Machine-learning estimates, not calculations

germanium dioxide [P3_121, trigonal], Nb interstitial migration, α-quartz, charge state +5 | surrogate DFT (r2SCAN) | migration barrier 1.4 eV
silicon carbide [F-43m, cubic], diffusion of Si-site Ca via Si vacancies, 3C, charge state -4 | ML-predicted hybrid DFT (HSE06) | migration barrier 4.36 eV
calcium fluoride [Fm-3m, cubic], diffusion of Ca-site Si via Ca vacancies, fluorite-type, charge state 0 | ML-DFT (r2SCAN) | migration barrier 1.99 eV
zinc sulfide [F-43m, cubic], diffusion of Zn-site Sc via Zn vacancies, zinc-blende, charge state -1 | ML-estimated DFT (r2SCAN) | migration barrier 1.55 eV
gallium phosphide, Pd interstitial migration, charge state +1 | ML-estimated hybrid DFT (HSE06) | migration barrier 0.38 eV
silica [P3_221, trigonal], Y interstitial migration, α-quartz, charge state +3 | ML-predicted DFT (r2SCAN) | migration barrier 0.56 eV
CdTe [F-43m], Ta migration by the vacancy mechanism, zinc-blende, on Cd's site, paired with a vacancy of Cd, charge +1 | surrogate hybrid DFT (HSE06) | migration barrier 1.64 eV
hafnium oxide [P2_1/c, monoclinic], vanadium interstitial migration, monoclinic, charge state +3 | ML-DFT (r2SCAN) | migration barrier 2.56 eV
GaAs [F-43m], Te migration by the interstitial mechanism, zinc-blende, charge 0 | surrogate hybrid DFT (HSE06) | migration barrier 1 eV
AlN [P63mc], Ta migration by the interstitial mechanism, wurtzite, charge +1 | ML-estimated DFT (r2SCAN) | migration barrier 2.07 eV
SnO2 [P42/mnm], Fe migration by the vacancy mechanism, rutile, on Sn's site, paired with a vacancy of Sn, charge -5 | ML-predicted hybrid DFT (HSE06) | migration barrier 2.14 eV
zinc telluride, diffusion of Te-site S via Te vacancies, charge state 0 | surrogate hybrid DFT (HSE06) | migration barrier 2.02 eV
molybdenum disulfide [P6_3/mmc, hexagonal], Be interstitial migration, bulk 2H, charge state 0 | surrogate hybrid DFT (HSE06) | migration barrier 0.93 eV
BAs [F-43m], Ti migration by the interstitial mechanism, zinc-blende, charge +3 | ML-predicted DFT (r2SCAN) | migration barrier 2.59 eV
scandium oxide [Ia-3, cubic], As interstitial migration, bixbyite, charge state -1 | estimated DFT (r2SCAN) | migration barrier 1.18 eV
silicon nitride [P6_3/m, hexagonal], Fe interstitial migration, β-phase, charge state +3 | ML-DFT (r2SCAN) | migration barrier 0.35 eV